Machine-learning estimates, not calculations

[ML-predicted DFT-HSE06] sapphire (Al₂O₃), B–Te complex (B_{Al}–Te_{O}): binding energy (positive if they attract) (between neutral defects) = 1.6 eV
[estimated DFT-HSE06] polar orthorhombic HfO₂ in Pca2₁, Nb–Sr complex (Nb_{Hf}–Sr_{Hf}) (remark: shallow levels aren't counted): transition level above valence band (-2/-3) = 4.88 eV
[ML-DFT-HSE06] 4H-SiC in P6₃mc, Te–Ti complex (Te_{Si}–Ti_{Si}): binding energy (positive if they attract) (Te_Si(0) + Ti_Si(0) → Te_Si–Ti_Si(0)) = 0.39 eV